# A fitted model's guesses for real and hypothetical materials

ML-DFT-HSE06 run on AlLaSiYOx glass (Al:La:Si:Y = 78:11:5:6) (remark: a learned potential made the glass) finished: predicted bandgap energy with band tails included = 5.35 eV
ML-r²SCAN+rVV10 with HSE06 band edges run on tetragonal CuGaTe2(110) with a trigonal MgCl2(0001) overlayer finished: VBM of MgCl2 relative to CuGaTe2 = -3.92 eV